Neural-network predictions for known or invented materials

Ag₃Al₇Ga₅Os₄ [P4/mmm] by ML-r²SCAN -> energy of formation -0.27 eV per atom
CaMn2Bi2 [P21/m] by ML-r²SCAN -> energy of formation -0.37 eV per atom
Gd₄Ge₃O₁₂ [P1̄] by ML-PBEsol -> electronic permittivity 4.34
FrS₅SeSr₃ [Cm] by ML-r²SCAN and r²SCAN+rVV10 -> static permittivity 8.9
LaHfCo5B3 [C2/m] by ML-PBEsol -> resistivity at 300 K 33.6 μΩ cm
Al₂InN₃ [Cmc2₁], Al self-interstitial by ML-HSE06 (remark: further charges may be stable) -> transition level above valence band (+1/0) 3.38 eV
As₃Dy₇Se₆ [P3̄1m], vacant Se site, under the most favorable growth conditions for the defect by ML-r²SCAN+rVV10 with HSE06 band edges (remark: further charges may be stable) -> formation energy with Fermi level in mid gap 0.80 eV
CaMgPt₂Sb₄YZr [I2₁2₁2₁] by ML-r²SCAN -> shear modulus 38.9 GPa
a-La₂O₃-HfO₂-Al₂O₃-Ta₂O₅ (molar ratio 30.8:46.2:13.1:10) by ML-r²SCAN+rVV10 (remark: a learned potential made the glass) -> Young's modulus 104 GPa
Ba₂F₂Fe₂OSe₂ [I4/mmm] by ML-r²SCAN and HSE06 -> electronic permittivity 4.68
β-(InₓGa₁₋ₓ)₂O₃ (x = 0.25)–β-Al₁.₂₅In₀.₅Ga₀.₂₅O₃ heterointerface, strained to β-Al₀.₅Ga₁.₅O₃ (2̄01) by an ML model of a dielectric-dependent hybrid + SOC (remark: this method failed a lab check) -> electron barrier from the first layer into the second 0.79 eV
CrLaS₃ [Pnma] by ML-r²SCAN+rVV10 -> predicted band gap 0.68 eV